Estimated by a model fitted to DFT

hexagonal Cr<sub>2</sub>AlC(0001)/tetragonal Sn(101)
functional: ML-estimated r2SCAN+rVV10
work of separation (WoS): 3.3 J/m²

hexagonal Re(10-11)/hexagonal Cr<sub>2</sub>AlC(10-10)
functional: ML-estimated r2SCAN+rVV10
work of separation (WoS): 3.3 J/m²

P6/mmm MgB2(10-10) on P-3m1 SrZn2P2(0001)
functional: ML-estimated r2SCAN+rVV10
remark: this method failed a lab check: work of separation
work of separation (WoS): 1.9 J/m²

kagome CoSn(20-21)/trigonal Ti<sub>3</sub>O(10-10)
functional: ML-estimated r2SCAN+rVV10
work of separation (WoS): 3.1 J/m²

C2/c CaAl4O7(100) on R-3m KDyS2(10-14)
functional: ML-estimated r2SCAN+rVV10
work of separation (WoS): 0.8 J/m²

Pnma CuSbS2(100) on I-42d AgAlTe2(110)
functional: ML-estimated r2SCAN+rVV10
work of separation (WoS): 0.4 J/m²

Fd-3m LaRu2(110) on Pm-3m TbMg(110)
functional: ML-estimated r2SCAN+rVV10
work of separation (WoS): 3.1 J/m²

orthorhombic W<sub>2</sub>C(010)/orthorhombic GeF<sub>2</sub>(101)
functional: ML-estimated r2SCAN+rVV10
remark: this method failed a lab check: work of separation
work of separation (WoS): 2.2 J/m²

trigonal BiPO<sub>4</sub>(10-10)/trigonal HfS<sub>2</sub>(0001)
functional: ML-estimated r2SCAN+rVV10
work of separation (WoS): 0.1 J/m²

orthorhombic Sr<sub>3</sub>GeO(100)/cubic Ca<sub>3</sub>SnO(110)
functional: ML-estimated r2SCAN+rVV10
work of separation (WoS): 1.8 J/m²

CaCu5-type YCo<sub>5</sub>(0001)/SiO<sub>2</sub>(101) [P4<sub>1</sub>2<sub>1</sub>2]
functional: ML-estimated r2SCAN+rVV10
remark: this method failed a lab check: work of separation
work of separation (WoS): 2.7 J/m²

orthorhombic Sr<sub>2</sub>Nb<sub>2</sub>O<sub>7</sub>(010)/cubic BP(110)
functional: ML-estimated r2SCAN+rVV10
work of separation (WoS): 0.4 J/m²

cubic La(110)/orthorhombic BaCO<sub>3</sub>(101)
functional: ML-estimated r2SCAN+rVV10
remark: this method failed a lab check: work of separation
work of separation (WoS): 1 J/m²

rhombohedral LaAlO<sub>3</sub>(11-20)/orthorhombic LiB<sub>3</sub>O<sub>5</sub>(100)
functional: ML-estimated r2SCAN+rVV10
work of separation (WoS): 1.8 J/m²

Pt<sub>3</sub>Sn(111) bonded to HfN(110) (rock salt type)
functional: ML-estimated r2SCAN+rVV10
remark: this method has passed no lab check, and failed one on pairs that react
interfacial cleavage energy: 3.9 J/m²

fcc Co(111)/rock-salt InTe(111)
functional: ML-estimated r2SCAN+rVV10
work of separation (WoS): 1.8 J/m²